ML-r2SCAN+rVV10 with HSE06 band edges predicts that I41/amd Mo2N(001) on Pbca ZnAs(100) (remark: this method failed a lab check) has a Φ_Bn of 0.75 eV. ML-r2SCAN+rVV10 with HSE06 band edges predicts that Fm-3m Al(110) on I-42d ZnGeP2(101) (remark: this method failed a lab check) has a Φ_Bn of 1.09 eV. ML-r2SCAN+rVV10 with HSE06 band edges gives the tetragonal FePt(101)/wurtz-stannite Cu₂HgSiS₄(010) contact (remark: this method failed a lab check) a Φ_Bn of 0.56 eV. ML-r2SCAN+rVV10 with HSE06 band edges predicts that Fm-3m Au(111) on P4/nmm LaOF(001) (remark: this method failed a lab check) has a Φ_Bn of 4.21 eV. ML-r2SCAN+rVV10 with HSE06 band edges predicts that the rock-salt ThSe(100)/tetragonal ZrO₂(100) contact, fit 2 (remark: this method failed a lab check) has a Φ_Bn of 0.77 eV. ML-r2SCAN+rVV10 with HSE06 band edges predicts that the hexagonal TiB₂(0001)/rhombohedral Al₆Ge₅(112̄0) contact (remark: this method failed a lab check) has a Φ_Bn of 0.57 eV. ML-r2SCAN+rVV10 with HSE06 band edges gives the orthorhombic Cu₂SnTe₃(010)/monoclinic ZrO₂(111̄) contact (remark: this method failed a lab check) a Φ_Bn of 1.68 eV. ML-r2SCAN+rVV10 with HSE06 band edges gives the cubic FeCo(110)/tetragonal BaTiO₃(110) contact (remark: this method failed a lab check) a Φ_Bn of 0.04 eV. ML-r2SCAN+rVV10 with HSE06 band edges gives Fm-3m Pb(110) on I-42d AgGaS2(101) (remark: this method failed a lab check) a Φ_Bn of 0.95 eV. ML-r2SCAN+rVV10 with HSE06 band edges gives P4/mmm MnIr(112) on P4mm PbTiO3(100) (remark: this method failed a lab check) a Φ_Bn of 0.66 eV. ML-r2SCAN+rVV10 with HSE06 band edges gives the hexagonal Nb₄AlC₃(0001)/cubic GaP(110) contact (remark: this method failed a lab check) a Φ_Bn of 0.98 eV. ML-r2SCAN+rVV10 with HSE06 band edges gives the TaN(101̄1) [P6̄2m]/cubic CsPbBr₃(100) contact (remark: this method failed a lab check) a Φ_Bn of 0.30 eV. ML-r2SCAN+rVV10 with HSE06 band edges gives Pmmn RuB2(110) on Fm-3m CoO(100) (remark: this method failed a lab check) a Φ_Bn of 2.21 eV. ML-r2SCAN+rVV10 with HSE06 band edges predicts that the hexagonal LaCu₂(0001)/rhombohedral CdCl₂(0001) contact (remark: this method failed a lab check) has a Φ_Bn of 0.32 eV. ML-r2SCAN+rVV10 with HSE06 band edges gives P63/mmc Ti2GaN(0001) on Pm-3m K3OI(100) (remark: this method failed a lab check) a Φ_Bn of -0.02 eV. ML-r2SCAN+rVV10 with HSE06 band edges gives the orthorhombic V₃B₄(110)/hexagonal AlN(101̄0) contact, fit 3 (remark: this method failed a lab check) a Φ_Bn of 2.73 eV. ML-r2SCAN+rVV10 with HSE06 band edges predicts that the cubic ScS(100)/rhombohedral MgTiO₃(0001) contact, fit 2 (remark: this method failed a lab check) has a Φ_Bn of 0.53 eV. ML-r2SCAN+rVV10 with HSE06 band edges gives Pbcn W2C(010) on P-3m1 TiS2(0001) (remark: this method failed a lab check) a Φ_Bn of 0.24 eV. ML-r2SCAN+rVV10 with HSE06 band edges gives Pm-3m SrMg(111) on I41/amd ScPO4(110) (remark: this method failed a lab check) a Φ_Bn of 1.09 eV. ML-r2SCAN+rVV10 with HSE06 band edges gives the fcc Ag(100)/orthorhombic Y₃TaO₇(010) contact, fit 2 (remark: this method failed a lab check) a Φ_Bn of 1.99 eV. ML-r2SCAN+rVV10 with HSE06 band edges gives the AlB2-type YSi₂(101̄0)/perovskite LaLuO₃(111) contact (remark: this method failed a lab check) a Φ_Bn of 2.97 eV. ML-r2SCAN+rVV10 with HSE06 band edges predicts that the hexagonal La(0001)/orthorhombic La₄O₄Se₃(110) contact (remark: this method failed a lab check) has a Φ_Bn of 0.18 eV. ML-r2SCAN+rVV10 with HSE06 band edges predicts that the rock-salt NdSb(100)/TiSi2-type RuAl₂(001) contact (remark: this method failed a lab check; 4f levels left out) has a Φ_Bn of 0.78 eV. ML-r2SCAN+rVV10 with HSE06 band edges predicts that the hexagonal Ti₂AlC(0001)/monoclinic In₂Ge₂O₇(110) contact (remark: this method failed a lab check) has a Φ_Bn of -0.27 eV.